# Neural-network predictions (not simulated directly)

| formula | space group | case | theory | result |
|---|---|---|---|---|
| ZrMgNi4 | F-43m | (111) surface | ML-RPBE | adsorption energy of O by RPBE -1.14 eV |
| orthorhombic Ge2TeSe | Pmc21 | (010) surface | ML-DFT (r2SCAN) | ionization potential 4.59 eV |
| La3CoSc2O9 | P-3m1 | - | ML-hybrid DFT (HSE06) | predicted band gap 4.55 eV |
| rhombohedral YNb3(PO4)6 | R3 | - | ML-DFT (r2SCAN) | static dielectric constant 10.5 |